Predictions of a model fitted to DFT for possibly hypothetical materials (not simulated directly):

ML-r²SCAN+rVV10 run on 1L-HfS₂ contacted by NbN(100) finished: Wad (unrelaxed) = 1.54 J m-2
ML-r²SCAN+rVV10 run on GeSi2Se6 (space group I-42d) finished: electron effective mass = 0.76 m₀
ML-r²SCAN+rVV10 with HSE06 band edges run on Bi₂Sn₂O₇(110) (Fd-3m) covered by TaRuSb(110) (F-43m) finished: valence band offset ΔEv (positive if lower in Bi₂Sn₂O₇) = 2.45 eV
ML-DFT (r2SCAN) run on Au₂CaLa (space group R3m) finished: bulk elastic modulus = 53 GPa
ML-r²SCAN+rVV10 with HSE06 band edges run on 1L-PdSe₂ contacted by PdTe₂ (remark: this method failed a lab check) finished: φBn = 1.00 eV
ML-r²SCAN with hybrid band edges run on film of amorphous BeHfO₃ on 1L-MoS₂ (remark: a learned potential made the glass; this method failed a lab check) finished: conduction band discontinuity (BeHfO₃ relative to MoS₂) = 2.83 eV
ML-r²SCAN with HSE06 band edges run on Cu₂MgS₄Sn (space group I-42m), As_S (remark: further charges may be stable) finished: (0/-) acceptor level above the valence band = 0.87 eV
ML-DFT (r2SCAN) run on Fe₃Pd₄Zn (space group P4/mmm), V_Fe×, iron chemical potential at its upper limit finished: E_form = 1.04 eV